Estimated by a model fitted to DFT

α-Al2O3 (R-3c), vacant O site and a single Be interstitial on neighbouring sites by surrogate HSE06 => binding energy evaluated at the valence band's top -1.11 eV
BN (F-43m), Nb on B's site next to S on N's site by ML-predicted HSE06 => binding energy evaluated at mid-gap -0.43 eV